Machine-learning estimates, not calculations

Crystal  Space group  Case  Theory  Result
hexagonal GaN  -  Y_{Ga}–C_{Ga} center  estimated HSE  pairing energy for Fermi energy at mid-gap (energy released on pairing) 0.6 eV
α-Al2O3  -  Zr_{Al}–W_{Al} center  estimated HSE  pairing energy for (W_{Al}–Zr_{Al}) (q = 0) from W_{Al} (q = 0) + Zr_{Al} (q = 0) (energy released on pairing) 1.27 eV
C  Fd-3m, no. 227  F_{i}–V_{C} center  ML-predicted HSE  pairing energy for (V_{C}–F_{i}) (q = +1) from V_{C} (q = +2) + F_{i} (q = -1) (energy released on pairing) 5.55 eV
anatase TiO2  I41/amd  C on O's site next to interstitial Li  ML-estimated HSE  pairing energy for (C_{O}–Li_{i}) (q = +2) from C_{O} (q = +1) + Li_{i} (q = +1) (energy released on pairing) 0.03 eV